Approximate values: calculated results with some random noise added.

Result for N on O's site next to Sr on Hf's site in HfZrO4 (Pc, an ordered alloy) (remark: the host may rearrange around N_O–Sr_Hf(+6); N_O–Sr_Hf(+6) may not be converged), approximate DFT-HSE06 level, metastable transition level below conduction band (+6/+5): about 5.28 eV.
Note that the approximate DFT-HSE06 metastable transition level below conduction band (+4/+3) for a defect pair of Cl on the O site and Sc on the Zr site in monoclinic zirconia (P2_1/c) (remark: the host may rearrange around Cl_O–Sc_Zr(+4)) is about 4.92 eV.
Approximate DFT-HSE06 | a defect pair of Ti on the Zr site and a missing Zr atom in monoclinic zirconia (P2_1/c) (remark: Ti_Zr–v_Zr can rearrange into a lower defect) | metastable transition level below conduction band (-3/-4) | about 4.0 eV
For Al on Ga's site next to N on O's site in β-Ga2O3 (C2/m), the approximate DFT-HSE06 metastable transition level below conduction band (+2/+1) is 4.32 eV.
Here the metastable transition level below conduction band (+7/+6) for a defect pair of Mo on the In site and N on the O site in c-indium oxide (remark: the host may rearrange around Mo_In–N_O(+7); Mo_In–N_O(+7) may not be converged) is given by approximate DFT-HSE06 as about 2.54 eV.
